Provenance: each value below was estimated by a machine-learned model emulating the named method, and none was calculated or measured. Some random noise has been added.

For reference, the ML-predicted r2SCAN segregation energy (minimum dopant energy over interface sites minus its energy within the semiconductor) for the Mn interstitial at the amorphous Ta0.6Si0.4O2.3/Si(001) interface (remark: an idealized interface; a learned potential made the glass) is -0.1 eV.
Our ML-predicted HSE06 estimate of the pairing energy (isolated neutral defects minus neutral pair, positive if bound) for the nearest-neighbour configuration of a single Fe atom replacing Sn and Ge substituting for Sn in litharge-type SnO is 0.4 eV.
When the C interstitial as a nearest neighbour of an interstitial O atom in Ge (Fd-3m) is treated with ML-predicted HSE06, the defect binding energy (pair and separate parts all uncharged, positive means bound) is 0.33 eV.
In this work, the relaxed separation work for a film of Nb(110) on Ti-ended Mn5Si3-type Ti5Si3(0001) with F at a coverage of 1.11 ML at the interface (remark: this method has passed no lab check, and failed one on pairs that react) at the ML-predicted r2SCAN+rVV10 level is 1.44 J/m².
In this work, the defect binding energy (pair and separate parts all uncharged, positive means bound) for a vacancy on the Ga sublattice as a nearest neighbour of substitutional Mg on the Ga site in GaSb at the ML-predicted HSE06 level is 0.2 eV.
Next is an overlayer of Ta(110) on rock salt-type NaCl(001) with 5.2e14 atoms/cm² of S at the buried interface (remark: this method failed a lab check: a work of adhesion's change between two substrates), where ML-predicted r2SCAN+rVV10 puts the work of separation (relaxed, with the impurity staying on whichever surface gives the lower energy) at 0.40 J/m2.
Entry for the complex formed when a single Cl interstitial joins a single In2V defect in Si (Fd-3m): ML-predicted HSE06 neutral-interstitial binding energy = 3.5 eV.
The ML-predicted r2SCAN+rVV10 number for the film-substrate work of separation (including relaxation, with the impurity remaining on the surface where it is more stable) of Ir(111) on Sr-ended orthorhombic perovskite-type SrHfO3(010) with O at 12.0 atoms per nm² between them (remark: this method failed a lab check: a work of adhesion's change between two substrates) is 1.2 J/m2.
Here the interface segregation energy (lowest-energy interface site minus semiconductor bulk site) for a substitutional S atom at an interface site in the amorphous Ga2O3/Si3Ge(001) stack (remark: an idealized interface; a learned potential made the glass) is given by ML-predicted r2SCAN as -2.3 eV.
ML-predicted HSE06 | a single N interstitial directly beside As on the Y sublattice in bixbyite Y2O3 (remark: all defects neutral) | defect-pair binding energy | 4.2 eV
This section concerns one Nb atom in an interstitial position trapped by a vacant site bordered by two Te in substitutional positions in silicon (remark: all defects neutral), whose interstitial-to-cluster binding energy in ML-predicted HSE06 is 2.0 eV.
For reference, the ML-predicted r2SCAN interface segregation energy (referenced to the dopant inside the semiconductor, negative if the best interface site attracts it) for a substitutional Zn atom at the SiGe(001) face beneath a layer of amorphous Ti0.6Zn0.4O1.6 (remark: an idealized interface; a learned potential made the glass) is 0.1 eV.
